{"formula": "GaN/Mg0.375Zn0.625O, (0001) orientation, at the in-plane lattice constant of Cd0.25Zn0.75O", "xc": "ML-HSE06+SOC", "remark": "this method failed a lab check", "conduction band step from GaN to Mg0.375Zn0.625O [eV]": 0.24}